MnCr2O8 (I-42m) | ML-r²SCAN+U (remark: without LO-TO splitting) | ω_max(Γ) 1040 cm⁻¹
hexagonal AuIn2GaO5 (P63/mmc, No. 194) | ML-HSE (remark: without LO-TO splitting) | ω_max(Γ) 742 cm⁻¹
cubic SbPtSe (P213, No. 198) | ML-r²SCAN (remark: without LO-TO splitting) | ω_max(Γ) 188 cm⁻¹
monoclinic Na2MgZr2Te3Se3 (P2/c, No. 13) | ML-r²SCAN+rVV10 (remark: without LO-TO splitting) | ω_max(Γ) 258 cm⁻¹
orthorhombic Y3FeO6 (Cmc21, No. 36) | ML-r²SCAN+U (remark: without LO-TO splitting) | ω_max(Γ) 665 cm⁻¹
orthorhombic TiCoZnSb2 (Pmn21, No. 31) | ML-r²SCAN+rVV10 (remark: without LO-TO splitting) | ω_max(Γ) 282 cm⁻¹
orthorhombic Pb2SF2 (Pccm, No. 49) | ML-r²SCAN (remark: without LO-TO splitting) | ω_max(Γ) 312 cm⁻¹
rhombohedral Mn2ScVS6 (R3, No. 146) | ML-r²SCAN (remark: without LO-TO splitting) | ω_max(Γ) 342 cm⁻¹
Li2InVF6 (P1) | ML-r²SCAN+U (remark: without LO-TO splitting) | ω_max(Γ) 542 cm⁻¹
tetragonal Sr2CuFeO3S (P4/nmm, No. 129) | ML-r²SCANh (remark: without LO-TO splitting) | ω_max(Γ) 662 cm⁻¹
triclinic La(HHgO2)3 (P-1, No. 2) | ML-r²SCAN+U (remark: without LO-TO splitting) | ω_max(Γ) 3183 cm⁻¹
monoclinic MgCdSn2O4F14 (C2/c, No. 15) | ML-r²SCAN+rVV10 (remark: without LO-TO splitting) | ω_max(Γ) 1588 cm⁻¹